Estimated by a model fitted to DFT

| compound | theory | remark | result |
|---|---|---|---|
| trigonal MgCl2 (0001) on rhombohedral CrI3 (0001) | estimated r2SCAN+rVV10 | - | ideal work of separation (W_sep) 0.19 J/m2 |
| fcc Pb (100) on orthorhombic V2MoO8 (010) | estimated r2SCAN+rVV10 | this method failed a lab check: work of separation | ideal work of separation (W_sep) 1.02 J/m2 |
| Pt (001) on VN (110) (rock salt structure) | estimated r2SCAN+rVV10 | this method has passed no lab check, and failed one on pairs that react | separation work 3.53 J/m2 |
| hexagonal Hf5Si3 (10-10) on B2 TbMg (100) | estimated r2SCAN+rVV10 | - | ideal work of separation (W_sep) 2.89 J/m2 |
| R-3m Sb(01-15) on R-3m CaUO4(01-12) | estimated r2SCAN+rVV10 | this method failed a lab check: work of separation | ideal work of separation (W_sep) 0.39 J/m2 |
| Pm-3m HoHg(110) on Pbcn V2C(110) | estimated r2SCAN+rVV10 | - | ideal work of separation (W_sep) 3.3 J/m2 |
| Pnma P2O5(100) on F-43m NbFeSb(110) | estimated r2SCAN+rVV10 | - | ideal work of separation (W_sep) 0.51 J/m2 |
| X1-La2SiO5 (010) on trigonal Li2ZrF6 (10-11) | estimated r2SCAN+rVV10 | - | ideal work of separation (W_sep) 0.9 J/m2 |
| tetragonal TiSb2 (110) on tetragonal TeO2 (101) | estimated r2SCAN+rVV10 | this method failed a lab check: work of separation | ideal work of separation (W_sep) 1.51 J/m2 |
| Pnma Nb2C(201) on P21/c Ba2TiO4(001) | estimated r2SCAN+rVV10 | this method failed a lab check: work of separation | ideal work of separation (W_sep) 1.9 J/m2 |
| Fm-3m K2SnCl6(111) on P-421m BaSe3(100) | estimated r2SCAN+rVV10 | - | ideal work of separation (W_sep) 0.25 J/m2 |
| P42/mnm MoO2(101) on R-3m BaGeF6(01-12) | estimated r2SCAN+rVV10 | this method failed a lab check: work of separation | ideal work of separation (W_sep) 1.05 J/m2 |
| fluorite-type NiSi2 (111) on bcc Mo (100) | estimated r2SCAN+rVV10 | - | ideal work of separation (W_sep) 4.63 J/m2 |
| monoclinic TaSe3 (001) on hexagonal Ti3Se4 (10-10) | estimated r2SCAN+rVV10 | - | ideal work of separation (W_sep) 1.35 J/m2 |
| hexagonal NiSb (10-11) on cubic KBr (110) | estimated r2SCAN+rVV10 | this method failed a lab check: work of separation | ideal work of separation (W_sep) 0.63 J/m2 |
| rhombohedral RbLuSe2 (0001) on cubic K2SnCl6 (111) | estimated r2SCAN+rVV10 | - | ideal work of separation (W_sep) 0.3 J/m2 |
| cubic YZn (110) on cubic LuRh2 (100) | estimated r2SCAN+rVV10 | - | ideal work of separation (W_sep) 3.64 J/m2 |
| trigonal BaZnO2 (0001) on hexagonal MoTe2 (0001) | estimated r2SCAN+rVV10 | - | ideal work of separation (W_sep) 0.29 J/m2 |
| tetragonal TaO2 (100) on orthorhombic Zn2SnO4 (100) [spinel (110)] | estimated r2SCAN+rVV10 | this method failed a lab check: work of separation | ideal work of separation (W_sep) 1.77 J/m2 |
| R-3 ScCl3(0001) on P63/mmc MoTe2(0001) | estimated r2SCAN+rVV10 | - | ideal work of separation (W_sep) 0.25 J/m2 |
| monoclinic Pt3Si (11-1) on tetragonal SnO2 (101) | estimated r2SCAN+rVV10 | this method failed a lab check: work of separation | ideal work of separation (W_sep) 2.66 J/m2 |
| Pnnm Pd2B(101) on P63/mmc K3As(10-10) | estimated r2SCAN+rVV10 | this method failed a lab check: work of separation | ideal work of separation (W_sep) 1.2 J/m2 |
| monoclinic Ni3Sn4 (001) on L12 ThRh3 (110) | estimated r2SCAN+rVV10 | - | ideal work of separation (W_sep) 3.51 J/m2 |
| Pt3Sn (111) on TaN-terminated TaN (0001) (ε-TaN structure) | estimated r2SCAN+rVV10 | this method has passed no lab check, and failed one on pairs that react | separation work 2.31 J/m2 |
| Pm-3m LaPd3(111) on Fm-3m Li2S(111) | estimated r2SCAN+rVV10 | this method failed a lab check: work of separation | ideal work of separation (W_sep) 0.85 J/m2 |
| tetragonal BaO2 (001) on cubic K2O (111) | estimated r2SCAN+rVV10 | - | ideal work of separation (W_sep) 0.41 J/m2 |
| cubic ScPt (111) on orthorhombic LaRh (010) | estimated r2SCAN+rVV10 | - | ideal work of separation (W_sep) 2.26 J/m2 |
| hexagonal BaAg5 (0001) on cubic HfB12 (111) | estimated r2SCAN+rVV10 | - | ideal work of separation (W_sep) 2.6 J/m2 |
| L12 VRh3 (111) on cubic Ca (100) | estimated r2SCAN+rVV10 | - | ideal work of separation (W_sep) 2.56 J/m2 |
| orthorhombic MoO3 (100) on trigonal ZrS2 (0001) | estimated r2SCAN+rVV10 | - | ideal work of separation (W_sep) 0.17 J/m2 |
| tetragonal MoO2 (100) on brownmillerite-type Ca2Al2O5 (110) | estimated r2SCAN+rVV10 | this method failed a lab check: work of separation | ideal work of separation (W_sep) 1.22 J/m2 |
| trigonal MgBr2 (0001) on orthorhombic SrZnO2 (001) | estimated r2SCAN+rVV10 | - | ideal work of separation (W_sep) 0.37 J/m2 |